Ca3Al3TaSi2O14 in Ibam by ML-r2SCAN meta-GGA → mean electron mass 3.5 electron masses
Na6CdBr8 in Fm-3m, No. 225 by ML-r2SCAN+rVV10 → mean electron mass 0.42 electron masses